A fitted model's guesses for known or invented materials

When hexagonal Al3 Ge2 Mn1 Nb3 [P-62m] is calculated with ML-r2SCAN, the elastic constant C33 is 233 GPa.
We ran ML-r2SCAN on hexagonal Co1 Ga8 [P-62m] and found that its elastic constant C33 is 121 GPa.
When tetragonal Bi3 Ga1 Mo12 O42 Ta2 [P4mm] is calculated with ML-r2SCAN+U, the elastic constant C33 is 147 GPa.
We ran ML-r2SCAN on orthorhombic Ge6 V6 Y1 [Immm] and found that its elastic constant C33 is 314 GPa.
When tetragonal Au1 Ge1 Pt6 [P4/mmm] is calculated with ML-r2SCAN, the elastic constant C33 is 279 GPa.
When monoclinic Ag1 F7 K1 Pb1 [Cc] is calculated with ML-r2SCAN+U, the elastic constant C33 is 50 GPa.
We ran ML-r2SCAN on tetragonal Al2 La1 Pd2 [P4/nmm] and found that its elastic constant C33 is 128 GPa.
When monoclinic Al3 Ga2 La1 N6 [Pm] is calculated with ML-r2SCAN, the elastic constant C33 is 310 GPa.
When monoclinic Ag1 Ca4 Ru1 [C2/c] is calculated with ML-r2SCAN, the elastic constant C33 is 53 GPa.
We ran ML-r2SCAN on tetragonal Al2 Co1 Rh1 Sr1 [P4/nmm] and found that its elastic constant C33 is 115 GPa.
We ran ML-r2SCAN+rVV10 on rhombohedral In4 Mg1 Mn1 S8 [R3m] and found that its elastic constant C33 is 126 GPa.
We ran ML-r2SCAN on trigonal ordered Na2.5Li2.5Mg2N3 [P-31m] and found that its elastic constant C33 is 130 GPa.
When orthorhombic Bi8 Li4 Na3 Te7 [Imm2] is calculated with ML-r2SCAN+rVV10, the elastic constant C33 is 50 GPa.
We ran ML-r2SCAN on YMg4Se5 [I4/mmm] and found that its elastic constant C33 is 132 GPa.
When Y2PdPt [Amm2] is calculated with ML-r2SCAN, the elastic constant C33 is 146 GPa.
When tetragonal Ba1 La2 Sn3 [P4/mmm] is calculated with ML-r2SCAN, the elastic constant C33 is 74 GPa.
When triclinic Al1 Fe1 Na2 O12 Pb4 Sr4 [P-1] is calculated with ML-r2SCAN+U, the elastic constant C33 is 101 GPa.
We ran ML-r2SCAN+rVV10 and r2SCAN on orthorhombic Cu2 Na1 S4 Ta1 [Ama2] and found that its elastic constant C33 is 61 GPa.
When hexagonal Hf1 S8 V4 [P6_3/mmc] is calculated with ML-r2SCAN, the elastic constant C33 is 134 GPa.
We ran ML-r2SCAN+rVV10 on GeRuTe [P21/c] and found that its elastic constant C33 is 253 GPa.
When monoclinic B1 Ca5 [C2/m] is calculated with ML-r2SCAN, the elastic constant C33 is 36 GPa.
We ran ML-r2SCAN on ScRh4CuGa2 [P4/mmm] and found that its elastic constant C33 is 284 GPa.
We ran ML-r2SCAN on triclinic Au1 O8 Ru1 S2 [P-1] and found that its elastic constant C33 is 66 GPa.
We ran ML-r2SCAN on monoclinic Au1 Mg3 W1 [P2_1/m] and found that its elastic constant C33 is 150 GPa.